Machine-learning estimates, not calculations

HfO2 [Pca21], F on O's site next to interstitial C; ML-predicted HSE06 hybrid DFT (remark: shallow levels aren't counted); (-3/-5) defect level below the bottom of the conduction band 0.18 eV